Values estimated by a neural network for real and hypothetical materials (not simulated directly).

ML-r2SCAN+U and PBEsol+U run on Ba9Y4Bi2Mo3O27 [P21] finished: vibrational frequency with the highest IR intensity = 435 1/cm
ML-r2SCAN+rVV10 and r2SCAN run on Cd(H2PO2)2 [Pmma] finished: vibrational frequency with the highest IR intensity = 1282 1/cm
ML-r2SCAN+U and HSE06 run on Ac2AlB2O6 [C2/m, No. 12] finished: vibrational frequency with the highest IR intensity = 1201 1/cm
ML-DFT (r2SCAN) run on ZnSiSbP [Cc, No. 9] finished: vibrational frequency with the highest IR intensity = 414 1/cm
ML-DFT (r2SCAN) run on Sn2Sc2O7 [P-1] finished: vibrational frequency with the highest IR intensity = 438 1/cm
ML-r2SCAN+rVV10 and r2SCAN run on AlNaK2P2 [Ibam, No. 72] finished: vibrational frequency with the highest IR intensity = 317 1/cm
ML-r2SCAN+rVV10 and r2SCAN run on NiMg3O4 [Cmmm, No. 65] finished: vibrational frequency with the highest IR intensity = 411 1/cm
ML-r2SCAN+rVV10 and r2SCAN run on TiTeP2S2O6 [Cm, No. 8] finished: vibrational frequency with the highest IR intensity = 982 1/cm
ML-DFT (r2SCAN) run on TiSn2O6 [C2/c, No. 15] finished: vibrational frequency with the highest IR intensity = 461 1/cm
ML-r2SCAN+rVV10 and r2SCAN run on TiNaAs4Se2 [P-1, No. 2] finished: vibrational frequency with the highest IR intensity = 218 1/cm
ML-r2SCAN and HSE06 run on Ru7Cd2NbBa14O36 [P-6m2, No. 187] finished: vibrational frequency with the highest IR intensity = 533 1/cm
ML-DFT (r2SCAN) run on LaCuO2 [Immm] finished: vibrational frequency with the highest IR intensity = 307 1/cm
ML-DFT (r2SCAN) run on W2Cs2O7 [P21/c, No. 14] finished: vibrational frequency with the highest IR intensity = 550 1/cm
ML-r2SCAN+rVV10 and r2SCAN run on In3Cu3Sb2S7 [P213] finished: vibrational frequency with the highest IR intensity = 263 1/cm
ML-DFT (r2SCAN) run on YBaF5 [C2/c, No. 15] finished: vibrational frequency with the highest IR intensity = 265 1/cm
ML-DFT (r2SCAN) run on Al5Be3Pa2P3S11 [P2/c, No. 13] finished: vibrational frequency with the highest IR intensity = 479 1/cm